Estimates, from a fitted model

Columns: ML-estimated band gap [eV]; ML-estimated hardness H [GPa]; ML-estimated Young modulus [GPa]; ML-estimated thermal conductivity λ [W/(m K)]; ML-estimated optical dielectric constant
gallium nickel selenide Ga1.8Ni0.2Se2.8 | 2.0, 3.46, 58, 1.73, 6.9
KGdMo1.96Se0.04O8 | 3.9, 3.49, 62, 2.62, 3.7
lanthanum thallium indium selenide La0.96TlIn0.04Se2 | 1.8, 1.40, 50.1, 0.80, 7.6
Bi0.5Sb0.5RbOS | 2.1, 1.16, 33.6, 0.75, 4.7
Nb1.9Ta0.1S2O9 | 3.2, 4.63, 69, 3.20, 3.8
Ge4H7N7O | 4.4, 4.36, 73, 6.2, 3.2
Ba2H3Cl | 3.1, 2.00, 46.7, 2.19, 3.9
As2Te2.6O0.4 | 0.9, 1.35, 47.2, 0.90, 34